- NiNa2Ba2O2Se2 in I4/mmm, sodium interstitial migration, ion charge: 1, path: the easiest: ML-r2SCAN on a learned potential's paths diffusion barrier 0.20 eV
- AlInO3 in Pnma, oxygen vacancy (V_O) diffusion, ion charge: -2, path: the easiest: ML-r2SCAN on a learned potential's paths diffusion barrier 0.98 eV
- W2FeCuO8 in C2/m, copper interstitial migration, ion charge: 1, path: the easiest: ML-HSE06 on a learned potential's paths diffusion barrier 0.47 eV
- Ru3ZrHf2 in P4/mmm, zirconium interstitial migration, path: the easiest: ML-r2SCAN on a learned potential's paths diffusion barrier 1.24 eV
- Nb4Ge3 in P-3m1, niobium interstitial migration, path: the easiest: ML-r2SCAN on a learned potential's paths diffusion barrier 0.72 eV
- AlHfC in P1, carbon vacancy (V_C) diffusion, path: the easiest: ML-r2SCAN on a learned potential's paths diffusion barrier 3.03 eV
- Sr3AgSb3AsO14 in Cmc21, Sr migration by the vacancy mechanism, charge: 2, path: the easiest: ML-HSE06 on a learned potential's paths diffusion barrier 1.81 eV
- zirconium monogermanide in Cmcm, germanium interstitial migration, path: the easiest: ML-r2SCAN on a learned potential's paths diffusion barrier 0.58 eV
- dithallium tritelluride in R-3m, tellurium vacancy (V_Te) diffusion, ion charge: -2, path: the easiest: ML-HSE06 on a learned potential's paths diffusion barrier 0.66 eV
- SrNi2InP3O12 in Imma, strontium vacancy (V_Sr) diffusion, ion charge: 2, path: the easiest: ML-r2SCAN+U on a learned potential's paths diffusion barrier 2.01 eV
- LaGeBi5Te7S3 in P-3m1, tellurium vacancy (V_Te) diffusion, ion charge: -2, path: the easiest: ML-r2SCAN+rVV10 on a learned potential's paths diffusion barrier 1.27 eV
- Ca5P3F in I4/mcm, F migration by the vacancy mechanism, charge: -1, path: the easiest: ML-HSE06 on a learned potential's paths diffusion barrier 2.00 eV
- Sr2Ag2NiO2Se2 in I4/mmm, Ag migration by the interstitial mechanism, charge: 1, path: the easiest: ML-r2SCAN on a learned potential's paths diffusion barrier 0.01 eV
- BaGeOTe2 in P212121, barium vacancy (V_Ba) diffusion, ion charge: 2, path: the easiest: ML-HSE06 on a learned potential's paths diffusion barrier 0.81 eV
- MgSiAs2 in I-42d, Mg migration by the vacancy mechanism, charge: 2, path: the easiest: ML-r2SCAN on a learned potential's paths diffusion barrier 0.53 eV
- PaRb3Ge2O8 in P-3m1, rubidium vacancy (V_Rb) diffusion, ion charge: 1, path: the easiest: ML-r2SCAN on a learned potential's paths diffusion barrier 0.87 eV
- Ga2Mg5Se5S3 in P-43m, selenium interstitial migration, path: the easiest: ML-r2SCAN+rVV10 on a learned potential's paths diffusion barrier 0.52 eV
- In9Be2Mn3Sc6 in P-4m2, indium vacancy (V_In) diffusion, path: the easiest: ML-r2SCAN on a learned potential's paths diffusion barrier 0.78 eV
- YCuBaS2Se in Cmcm, copper vacancy (V_Cu) diffusion, ion charge: 1, path: the easiest: ML-HSE06 on a learned potential's paths diffusion barrier 1.35 eV
- ordered Cd0.75Zn0.25S in I-42m, sulfur interstitial migration, path: the easiest: ML-r2SCAN on a learned potential's paths diffusion barrier 0.52 eV
- TaCu2AgS4 in I-42m, silver vacancy (V_Ag) diffusion, ion charge: 2, path: the easiest: ML-HSE06 on a learned potential's paths diffusion barrier 0.62 eV
- PbTiZr7N4 in Cmc21, nitrogen vacancy (V_N) diffusion, path: the easiest: ML-r2SCAN on a learned potential's paths diffusion barrier 2.66 eV
- InBePSe in R3m, selenium interstitial migration, path: the easiest: ML-r2SCAN+rVV10 on a learned potential's paths diffusion barrier 0.53 eV
- tantalum oxynitride in P21/c, oxygen vacancy (V_O) diffusion, ion charge: -2, path: the easiest: ML-r2SCAN on a learned potential's paths diffusion barrier 1.10 eV
- Al2GeO5 in I41/amd, germanium vacancy (V_Ge) diffusion, ion charge: 2, path: the easiest: ML-HSE06 on a learned potential's paths diffusion barrier 1.66 eV
- GaPt2Ca2 in C2/c, calcium vacancy (V_Ca) diffusion, path: the easiest: ML-r2SCAN on a learned potential's paths diffusion barrier 0.90 eV
- SnMgCaO4 in P21/c, oxygen vacancy (V_O) diffusion, ion charge: -2, path: the easiest: ML-r2SCAN on a learned potential's paths diffusion barrier 0.83 eV
- TiCu2Tl2S4 in P42/mcm, thallium vacancy (V_Tl) diffusion, ion charge: 1, path: the easiest: ML-HSE06 on a learned potential's paths diffusion barrier 0.50 eV
- ZnMgSi in P63/mmc, magnesium interstitial migration, path: the easiest: ML-r2SCAN on a learned potential's paths diffusion barrier 0.28 eV
- Tm3S2 in R-3m, Tm migration by the vacancy mechanism, charge: 3, path: the easiest: ML-HSE06 on a learned potential's paths diffusion barrier 1.54 eV
- Pd7Cu in Fm-3m, palladium vacancy (V_Pd) diffusion, path: the easiest: ML-r2SCAN on a learned potential's paths diffusion barrier 0.94 eV
- CaAl2Si2O8 in P21, Al migration by the vacancy mechanism, charge: 2, path: the easiest: ML-HSE06 on a learned potential's paths diffusion barrier 1.66 eV